# Estimates from a network trained on simulations for known or invented materials

Y<sub>3</sub>Ta<sub>2</sub>Nb<sub>3</sub>In<sub>2</sub>O<sub>20</sub> [C2/c, monoclinic]
functional: ML-r²SCAN
optical dielectric constant calculated with r2SCAN: 4.88

La<sub>2</sub>ThO<sub>4</sub>Te [P4/mmm, tetragonal]
functional: ML-r2SCAN+rVV10
estimated bandgap: 2.21 eV

CsHg<sub>2</sub>VCl<sub>8</sub> [P-1, triclinic]
functional: ML-r2SCAN+rVV10
effective hole mass: 14.6 m₀

K<sub>3</sub>TaO<sub>4</sub> [Pnma, orthorhombic]
functional: ML-HSE06
estimated bandgap: 5.37 eV